Surrogate-model predictions

VH<sub>2</sub> (110)/TiAl<sub>3</sub> (101) junction by surrogate r²SCAN+rVV10 -> W<sub>sep</sub> 2.9 J m⁻²
CaZrO<sub>3</sub> (100)/Co<sub>3</sub>O<sub>4</sub> (110) junction by surrogate r²SCAN+rVV10 -> W<sub>sep</sub> 2.5 J m⁻²
Tm (10-10)/Hf<sub>3</sub>AlN (010) junction by surrogate r²SCAN+rVV10 -> W<sub>sep</sub> 3.2 J m⁻²
Hf<sub>2</sub>S (10-10)/Co<sub>2</sub>AlSi<sub>2</sub> (11-20) junction by surrogate r²SCAN+rVV10 -> W<sub>sep</sub> 2.6 J m⁻²
TbZn (110)/Pd<sub>3</sub>Sn (111) junction by surrogate r²SCAN+rVV10 -> W<sub>sep</sub> 2.9 J m⁻²
tetragonal YSi<sub>2</sub> (001)/CaF<sub>2</sub> (110) junction by surrogate r²SCAN+rVV10 (remark: this method failed a lab check: work of separation) -> W<sub>sep</sub> 0.4 J m⁻²
Yb (111)/Bi<sub>2</sub>O<sub>2</sub>Se (112) junction by surrogate r²SCAN+rVV10 (remark: this method failed a lab check: work of separation) -> W<sub>sep</sub> 1.9 J m⁻²
R-3 ZnTiO3(0001) on R-3m TlSbTe2(0001) by surrogate r²SCAN+rVV10 -> W<sub>sep</sub> 0.4 J m⁻²
BiGaO<sub>3</sub> (001)/Ge (110) junction by surrogate r²SCAN+rVV10 -> W<sub>sep</sub> 1.2 J m⁻²
Y<sub>2</sub>C (0001)/RuAl (110) junction by surrogate r²SCAN+rVV10 -> W<sub>sep</sub> 3.4 J m⁻²
Au (111)/PdGe (101) junction by surrogate r²SCAN+rVV10 -> W<sub>sep</sub> 2.3 J m⁻²
P63/mmc Ti2AlC(0001) on P-31m Ta2N(10-10) by surrogate r²SCAN+rVV10 -> W<sub>sep</sub> 4.2 J m⁻²
LaPt<sub>2</sub> (100)/Cr<sub>5</sub>B<sub>3</sub> (101) junction by surrogate r²SCAN+rVV10 -> W<sub>sep</sub> 3.6 J m⁻²
tetragonal MoO<sub>2</sub> (100)/KAuO<sub>2</sub> (011) junction by surrogate r²SCAN+rVV10 (remark: this method failed a lab check: work of separation) -> W<sub>sep</sub> 0.5 J m⁻²
Zr(0001) on CaTiO3(001) (orthorhombic perovskite structure) by surrogate r²SCAN+rVV10 (remark: this method failed a lab check: a work of adhesion's change between two substrates) -> W<sub>sep</sub> 2.4 J m⁻²
Pnma IrGe(001) on P6/mmm FeSn(10-10) by surrogate r²SCAN+rVV10 -> W<sub>sep</sub> 2.5 J m⁻²
As (0001)/rhombohedral Ga<sub>2</sub>O<sub>3</sub> (0001) junction by surrogate r²SCAN+rVV10 (remark: this method failed a lab check: work of separation) -> W<sub>sep</sub> 0.4 J m⁻²
P4/nmm TaMoN(001) on Pm-3m VTc(110) by surrogate r²SCAN+rVV10 -> W<sub>sep</sub> 3.1 J m⁻²
hexagonal BaNiO3(11-20)/cubic RbCl(100) interface by surrogate r²SCAN+rVV10 -> W<sub>sep</sub> 0.7 J m⁻²
Mg<sub>2</sub>V<sub>2</sub>O<sub>7</sub> (001)/Th<sub>3</sub>N<sub>4</sub> (0001) junction by surrogate r²SCAN+rVV10 -> W<sub>sep</sub> 1.4 J m⁻²
Ti<sub>2</sub>InN (0001)/AlAs (110) junction by surrogate r²SCAN+rVV10 (remark: this method failed a lab check: work of separation) -> W<sub>sep</sub> 2.8 J m⁻²
P-62m CaAgP(10-10) on P-6m2 InSe(0001) by surrogate r²SCAN+rVV10 -> W<sub>sep</sub> 0.6 J m⁻²
PtF<sub>4</sub> (010)/Ba<sub>2</sub>PCl (0001) junction by surrogate r²SCAN+rVV10 -> W<sub>sep</sub> 2 J m⁻²
CuSe<sub>2</sub> (001)/Al<sub>4</sub>CO<sub>4</sub> (110) junction by surrogate r²SCAN+rVV10 (remark: this method failed a lab check: work of separation) -> W<sub>sep</sub> 0.5 J m⁻²